Provenance: each value below was estimated by a machine-learned model emulating the named method, and none was calculated or measured. Some random noise has been added.

Going by ML-HSE06, the attachment energy (one extra neutral interstitial joining a neutral cluster, positive if bound) for an extra Zr atom between lattice sites trapped by the dopant-decorated vacancy SbV in germanium should be 2.6 eV.
ML-HSE06 predicts the pair binding strength (energy by which the neutral pair lies below its separate neutral constituents) for the nearest-neighbour pair of a single Ni interstitial and substitutional Bi on the Si site in SiGe, ordered as zinc blende (the real alloy is random) to be 0.3 eV.
Using ML-HSE06, we find that the neutral-interstitial binding energy for one Ta atom in an interstitial position bound to a dopant-vacancy complex of composition P3V in Ge is about 3.5 eV.
The ML-HSE06 result for the total complex binding energy (summed formation energies of the neutral constituents minus that of the neutral cluster) of a monovacancy with three S and one Mg substituted in its first shell in Si (Fd-3m) is 9.8 eV.
If ML-HSE06 is used for a substitutional Ca atom with one H atom in place of a host Ge atom as its nearest neighbour in Ge (remark: all defects neutral), the resulting defect-defect binding energy is about 2.3 eV.
Here the capture energy (drop in energy on adding one neutral interstitial to the neutral cluster) for the vacancy-dopant cluster Ge3V in Si (Fd-3m) after capturing the Nb_i defect is given by ML-HSE06 as 2.3 eV.
Evaluating the neutral-state binding energy for silicon containing a single Ta interstitial and a single Nb interstitial as nearest neighbours with ML-HSE06 gives 0.84 eV.
The neutral-pair binding energy for the Zr interstitial and an extra Ni atom between lattice sites side by side in germanium, according to ML-HSE06, is about 1.2 eV.
